A fitted model's guesses for real and hypothetical materials

formula	theory	remark	hole barrier from the first layer into the second [eV]
junction between In₀.₁₂₅Al₀.₈₇₅P and Hg₀.₃₇₅Zn₀.₆₂₅S on GaAs(001)	ML-HSE06 + spin-orbit coupling	this method failed a lab check	0.3
In0.1875Ga0.8125As/In0.25Al0.5Ga0.25As0.875P0.125 on GaAs(001)	ML-HSE06 + spin-orbit coupling	this method failed a lab check	0.3
junction between Zn₀.₅Mg₀.₅S₀.₅Se₀.₅ and In₀.₃₁₂₅Al₀.₆₈₇₅As on InAs₀.₅P₀.₅(001)	ML-HSE06 + spin-orbit coupling	this method failed a lab check	-1.2
junction between In₀.₂₅Al₀.₇₅As and In₀.₈₇₅Ga₀.₁₂₅Sb on InAs(001)	ML-HSE06 + spin-orbit coupling	this method failed a lab check	-1.0
junction between InAs and In₀.₀₆₂₅Ga₀.₉₃₇₅As₀.₄₃₇₅Sb₀.₅₆₂₅ on In₀.₈₇₅Ga₀.₁₂₅P(001)	ML-HSE06 + spin-orbit coupling	this method failed a lab check	-0.3
junction between Zn₀.₁₈₇₅Cd₀.₈₁₂₅Se and GaSb on In₀.₅Al₀.₅As(001)	ML-HSE06 + spin-orbit coupling	this method failed a lab check	-1.6
junction between Al₀.₀₆₂₅Ga₀.₉₃₇₅As₀.₆₂₅P₀.₃₇₅ and In₀.₆₂₅Ga₀.₃₇₅As on GaAs(001)	ML-HSE06 + spin-orbit coupling	this method failed a lab check	-0.4
Al0.8125Ga0.1875P0.375Sb0.625/AlAs0.8125P0.1875 on InP(001)	ML-HSE06 + spin-orbit coupling	this method failed a lab check	0.5
junction between In₀.₄₃₇₅Ga₀.₅₆₂₅As₀.₁₈₇₅P₀.₈₁₂₅ and In₀.₈₇₅Ga₀.₁₂₅As on GaAs(001)	ML-HSE06 + spin-orbit coupling	this method failed a lab check	-0.6
junction between In₀.₁₂₅Al₀.₃₇₅Ga₀.₅As and Al₀.₇₅Ga₀.₂₅As₀.₅Sb₀.₅ on InP(110)	ML-HSE06 + spin-orbit coupling	this method failed a lab check	-0.2
GaAs0.75Sb0.25/In0.4375Al0.5625As0.625P0.375 on InAs(001)	ML-HSE06 + spin-orbit coupling	this method failed a lab check	0.6
In0.125Ga0.875N/In0.0625Al0.875Ga0.0625N on AlN(10−10)	ML-HSE06 + spin-orbit coupling	this method failed a lab check	0.9
Al0.0625Ga0.9375As/InP on GaAs(001)	ML-HSE06 + spin-orbit coupling	this method failed a lab check	0.2
junction between In₀.₅₆₂₅Ga₀.₄₃₇₅As₀.₈₁₂₅P₀.₁₈₇₅ and Zn₀.₈₇₅Cd₀.₁₂₅S₀.₅Se₀.₃₇₅Te₀.₁₂₅ on Al₀.₃₁₂₅Ga₀.₆₈₇₅As(001)	ML-HSE06 + spin-orbit coupling	this method failed a lab check	0.9
InAs/In0.5625Ga0.4375As0.875Sb0.125 on InP(001)	ML-HSE06 + spin-orbit coupling	this method failed a lab check	0.0
junction between GaAs₀.₆₂₅P₀.₃₇₅ and GaAs on GaP(001)	ML-HSE06 + spin-orbit coupling	this method failed a lab check	-0.2
In0.3125Al0.3125Ga0.375As0.3125Sb0.6875/MgSe0.6875Te0.3125 on GaSb(001)	ML-HSE06 + spin-orbit coupling	this method failed a lab check	1.6
junction between CdS and In₀.₂₅Al₀.₅₆₂₅Ga₀.₁₈₇₅As₀.₃₁₂₅Sb₀.₆₈₇₅ on InP(001)	ML-HSE06 + spin-orbit coupling	this method failed a lab check	-1.8
junction between AlAs₀.₀₆₂₅Sb₀.₉₃₇₅ and AlAs₀.₁₈₇₅Sb₀.₈₁₂₅ on InP(001)	ML-HSE06 + spin-orbit coupling	this method failed a lab check	0.1
junction between In₀.₃₁₂₅Ga₀.₆₈₇₅As and Al₀.₈₇₅Ga₀.₁₂₅As on In₀.₈₇₅Ga₀.₁₂₅As(001)	ML-HSE06 + spin-orbit coupling	this method failed a lab check	0.4
junction between Zn₀.₆₈₇₅Cd₀.₃₁₂₅Se and ZnSe₀.₈₁₂₅Te₀.₁₈₇₅ on Zn₀.₄₃₇₅Mg₀.₅₆₂₅Se(001)	ML-HSE06 + spin-orbit coupling	this method failed a lab check	-0.3
junction between In₀.₆₈₇₅Al₀.₃₁₂₅As₀.₇₅P₀.₂₅ and In₀.₁₂₅Al₀.₈₇₅As₀.₀₆₂₅P₀.₉₃₇₅ on InP(110)	ML-HSE06 + spin-orbit coupling	this method failed a lab check	0.3
junction between Al₀.₅Ga₀.₅As and AlAs on GaAs(110)	ML-HSE06 + spin-orbit coupling	this method failed a lab check	0.3
junction between InP and In₀.₇₅Al₀.₂₅As on AlAs₀.₃₇₅Sb₀.₆₂₅(001)	ML-HSE06 + spin-orbit coupling	this method failed a lab check	-0.2
AlAs0.625Sb0.375/In0.25Al0.375Ga0.375As on InP(001)	ML-HSE06 + spin-orbit coupling	this method failed a lab check	0.0
junction between Al₀.₀₆₂₅Ga₀.₉₃₇₅N and In₀.₂₅Al₀.₅₆₂₅Ga₀.₁₈₇₅N on ZnO(10−10)	ML-HSE06 + spin-orbit coupling	this method failed a lab check	0.1
junction between GaAs₀.₀₆₂₅Sb₀.₉₃₇₅ and AlAs₀.₇₅Sb₀.₂₅ on InP(001)	ML-HSE06 + spin-orbit coupling	this method failed a lab check	1.0
junction between In₀.₈₁₂₅Al₀.₁₈₇₅As₀.₂₅P₀.₇₅ and In₀.₅₆₂₅Al₀.₄₃₇₅As₀.₉₃₇₅P₀.₀₆₂₅ on InP(001)	ML-HSE06 + spin-orbit coupling	this method failed a lab check	-0.2
junction between InAs₀.₉₃₇₅Sb₀.₀₆₂₅ and AlAs₀.₁₂₅Sb₀.₈₇₅ on GaSb(001)	ML-HSE06 + spin-orbit coupling	this method failed a lab check	-0.1
junction between AlAs₀.₀₆₂₅P₀.₉₃₇₅ and Al₀.₃₇₅Ga₀.₆₂₅As₀.₂₅P₀.₇₅ on GaSb(001)	ML-HSE06 + spin-orbit coupling	this method failed a lab check	-0.4
junction between In₀.₅Al₀.₃₁₂₅Ga₀.₁₈₇₅As and Al₀.₆₂₅Ga₀.₃₇₅As₀.₆₂₅Sb₀.₃₇₅ on InP(001)	ML-HSE06 + spin-orbit coupling	this method failed a lab check	-0.3
junction between Si₀.₃₇₅Ge₀.₆₂₅ and Si on Al₀.₀₆₂₅Ga₀.₉₃₇₅As(001)	ML-HSE06 + spin-orbit coupling	this method failed a lab check	0.3